ML estimates for materials that may not exist (not first-principles results):

ML-HSE06 + spin-orbit coupling run on In0.5Al0.125Ga0.375As/Hg0.6875Zn0.25Cd0.0625Se on InAs(001) (remark: this method failed a lab check) finished: conduction band offset E_c(second layer) − E_c(first layer) = -0.5 eV
ML-HSE06 + spin-orbit coupling run on Ga₀.₁₈₇₅In₀.₈₁₂₅As/AlSb₀.₆₂₅P₀.₃₇₅ grown on GaAs₀.₃₇₅P₀.₆₂₅(001) (remark: this method failed a lab check) finished: conduction band offset E_c(second layer) − E_c(first layer) = 0.3 eV